# ML estimates for possibly hypothetical materials (not simulated directly)

With ML-r²SCAN with HSE06 band edges, we obtain for the MoIr₃/AlGaN₂(10-10) interface (remark: this method failed a lab check) a Φ_Bn of 2.13 eV.
With ML-r²SCAN+rVV10 with HSE06 band edges, we obtain for the rhombohedral Sb₂Te₂Se(0001)/tetragonal Ba₂ZnN₂(101) heterojunction a valence band step from Ba₂ZnN₂ to Sb₂Te₂Se of -0.15 eV.
Calculations on the interface of In₀.₁₂₅Al₀.₈₇₅Sb with In₀.₅₆₂₅Al₀.₄₃₇₅As₀.₉₃₇₅P₀.₀₆₂₅ grown on InP(110) with ML-HSE06 + spin-orbit coupling (remark: this method failed a lab check) yield a valence band step from In₀.₅₆₂₅Al₀.₄₃₇₅As₀.₉₃₇₅P₀.₀₆₂₅ to In₀.₁₂₅Al₀.₈₇₅Sb of 0.87 eV.
With ML-r²SCAN, quasi-harmonic to first order, we obtain for manganese ruthenium germanide (MnRu₃Ge₈) in No. 123 a r2SCAN-calculated average linear thermal expansivity at T = 300 K of 10.9 ppm/°C.
Calculations on AsN₃Si in No. 9 (T = 300 K) with ML-DFT-r2SCAN yield a lattice contribution to thermal conductivity in the isotopically pure limit of 56 W/m-K.
Calculations on amorphous As59Ga41 with an ML model of a learned potential yield a ρ of 4.77 g cm⁻³.
Calculations on the (0001) surface of Li4MgN2 in R-3m with ML-DFT-r2SCAN yield an E_vac − E_VBM of 2.69 eV.
With ML-r²SCAN+rVV10, we obtain for francium rubidium potassium arsenide (Fr₃RbK₂As₂) in No. 156 a m_h of 2.47 mₑ.
Calculations on melt-quenched amorphous Ti-Si-Mg-O (cation ratio Ti:Si:Mg = 55:39:6) with ML-r²SCAN+rVV10 (remark: a learned potential made the glass) yield an E of 86 GPa.
Calculations on Ti4AlHf3 in C2/m with ML-DFT-r2SCAN yield a predicted band gap E_g of 0.00 eV.
Calculations on the (111) surface of lutetium calcium oxide (Lu₂CaO₄) in No. 227 with ML-DFT-r2SCAN yield a γ_surf of 1.58 J m-2.
With ML-DFT-HSE06, we obtain for silver zinc titanium sulfide (Ag₂ZnTiS₄) in No. 82 a formation enthalpy of -0.82 eV atom⁻¹.
With ML-DFT-PBEsol, we obtain for the (101) surface of actinium gallium nitride (AcGaN₂) in No. 129 a vacuum work function of 3.25 eV.
With ML-DFT-r2SCAN, we obtain for calcium lanthanum zirconium oxide (CaLa₂ZrO₆) in No. 148 a formation enthalpy of -3.62 eV atom⁻¹.
Calculations on radium tin oxide (Ra₂SnO₄) in No. 135 with ML-DFT-r2SCAN yield a lattice contribution to the thermal conductivity at 300 K (directional average, single isotope per element, r2SCAN + BTE) of 3.3 W/m-K.
Calculations on MoO3 in P21/c with ML-r²SCAN+U yield an optical permittivity ε_opt of 5.45.
With ML-r²SCAN+rVV10 with HSE06 band edges, we obtain for a tin-on-tellurium substitution (Sn_Te) in cadmium(II) telluride in No. 216 (growth conditions giving the lowest defect formation energy) (remark: further charges may be stable) a formation energy with the Fermi level at midgap of 1.79 eV.
Calculations on La and Si on each other's sites in La2Rh3Si in R-3m (charge: 0) with ML-DFT-r2SCAN yield an antisite pair formation energy (nearby sites) of 2.27 eV.
Calculations on the (110) surface of AsGe₃Mg₅NiO₁₄ in No. 3 with ML-DFT-r2SCAN yield a γ_surf of 1.02 J m-2.
With an ML model of the study of adsorption in HSE06 (starting from r²SCAN's structures), we obtain for the (100) surface of LaCuAsO in P4/nmm a hybrid-DFT (HSE06) adsorption energy for *H of -0.38 eV.
Calculations on melt-quenched amorphous gallium-silicon-antimony-tellurium-selenium (22 at.% Ga, 14 at.% Si, 14 at.% Sb, 45 at.% Te and 5 at.% Se) with ML-r²SCAN+D3 (remark: a learned potential made the glass) yield an energy of formation per atom of -0.15 eV atom⁻¹.
Calculations on the interface of KNbO₃ with BaZr₀.₅Ti₀.₅O₃ grown on LSAT(001) with an ML model of a dielectric-dependent hybrid + spin-orbit coupling (remark: this method failed a lab check) yield a valence band step from BaZr₀.₅Ti₀.₅O₃ to KNbO₃ of -0.05 eV.
With ML-r²SCAN+rVV10 with HSE06 band edges, we obtain for the cubic ZnSe₂(100)/cubic HoNiSb(100) heterojunction (remark: 4f levels left out) a valence band step from HoNiSb to ZnSe₂ of -0.61 eV.
Calculations on melt-quenched amorphous Ta-doped SiO₂ (24 cation % Ta) with ML-DFT-HSE06 (remark: a learned potential made the glass) yield a predicted band gap including tail states of 5.42 eV.
Calculations on In(101) bonded to C-terminated Ti₃AlC(111) with ML-r²SCAN+rVV10 (remark: this method failed a lab check) yield a separation work of 2.14 J m-2.
Calculations on the interface of MgTe with Hg₀.₁₂₅Cd₀.₈₇₅S₀.₁₂₅Te₀.₈₇₅ grown on MgSe₀.₁₂₅Te₀.₈₇₅(110) with ML-HSE06 + spin-orbit coupling (remark: this method failed a lab check) yield a conduction band step from MgTe to Hg₀.₁₂₅Cd₀.₈₇₅S₀.₁₂₅Te₀.₈₇₅ of -1.35 eV.
With ML-HSE06 + spin-orbit coupling, we obtain for the interface of InAs with In₀.₃₁₂₅Ga₀.₆₈₇₅As₀.₂₅Sb₀.₇₅ grown on In₀.₈₇₅Al₀.₁₂₅As(001) (remark: this method failed a lab check) a conduction band step from InAs to In₀.₃₁₂₅Ga₀.₆₈₇₅As₀.₂₅Sb₀.₇₅ of 0.58 eV.
With ML-DFT-HSE06, we obtain for the (100) surface of CrO₆SbTi in No. 102 (from the bulk band edges) an E_vac − E_VBM of 8.72 eV.
With ML-DFT-r2SCAN, we obtain for ZrO₂ covered by Al₃Mo, interfacial oxygen 4.5 nm⁻² (remark: a learned potential made the glass) an ideal work of separation with unrelaxed surfaces of 2.83 J m-2.
Calculations on ZrO₂ covered by largely disordered MoSr with ML-DFT-r2SCAN (remark: a learned potential made the glass) yield an ideal work of separation with unrelaxed surfaces of 3.49 J m-2.
With ML-DFT-HSE06, we obtain for Sb2(MoO3)3 in P21/c a predicted band gap E_g of 1.77 eV.
With an ML model of a learned potential, we obtain for melt-quenched amorphous Si-Al-Y-O (cation ratio Si:Al:Y = 50:41:9) a ρ of 2.70 g cm⁻³.